Surrogate-model predictions

ML-estimated r2SCAN+rVV10 gives Fddd Ag2SO4(001) on P312 SrGeTeO6(0001) a work of separation W_sep of 0.61 J m⁻².
ML-estimated r2SCAN+rVV10 predicts that an α-W(111)/TbMg(110) stack has a work of separation W_sep of 3.17 J m⁻².
ML-estimated r2SCAN+rVV10 predicts that Pnma FeB(210) on Fm-3m CaSe(100) (remark: this method failed a lab check: work of separation) has a work of separation W_sep of 1.05 J m⁻².
ML-estimated r2SCAN+rVV10 gives P4/mmm MnIr(112) on Ia-3 Dy2O3(110) (remark: this method failed a lab check: work of separation) a work of separation W_sep of 2.4 J m⁻².
ML-estimated r2SCAN+rVV10 gives an AgGaTe2(101)/BiTaO4(010) stack a work of separation W_sep of 0.35 J m⁻².
ML-estimated r2SCAN+rVV10 predicts that a Pd3Sn(100)/ErSb(100) stack has a work of separation W_sep of 2.53 J m⁻².
ML-estimated r2SCAN+rVV10 gives a RhTe(10-10)/PtAl(110) stack a work of separation W_sep of 2.06 J m⁻².
ML-estimated r2SCAN+rVV10 predicts that Pm-3m ZrIr3(111) on P-3m1 HfSe2(0001) (remark: this method failed a lab check: work of separation) has a work of separation W_sep of 1.36 J m⁻².
ML-estimated r2SCAN+rVV10 gives Im-3m Li(110) on P-4m2 Si3Ge(112) [diamond structure (110)] (remark: this method failed a lab check: work of separation) a work of separation W_sep of 2.39 J m⁻².
ML-estimated r2SCAN+rVV10 gives Fm-3m Ir(100) on P42/mnm MgF2(101) (remark: this method failed a lab check: work of separation) a work of separation W_sep of 0.7 J m⁻².
ML-estimated r2SCAN+rVV10 gives a rhombohedral CuAlO2(01-12)/perovskite CaSnO3(010) stack a work of separation W_sep of 1.52 J m⁻².
ML-estimated r2SCAN+rVV10 gives Fm-3m ThN(100) on R-3m Sr3V2O8(01-15) (remark: this method failed a lab check: work of separation) a work of separation W_sep of 1.58 J m⁻².
ML-estimated r2SCAN+rVV10 gives a TmIn3(100)/TiAl(110) stack a work of separation W_sep of 2.4 J m⁻².
ML-estimated r2SCAN+rVV10 gives a Ru(0001)/CoF2(100) stack (remark: this method failed a lab check: work of separation) a work of separation W_sep of 0.95 J m⁻².
ML-estimated r2SCAN+rVV10 gives Fm-3m Cs2SnCl6(111) on Fm-3m PbSe(111) a work of separation W_sep of 0.2 J m⁻².
ML-estimated r2SCAN+rVV10 gives a WC(10-11)/TiGe2(010) stack a work of separation W_sep of 3.19 J m⁻².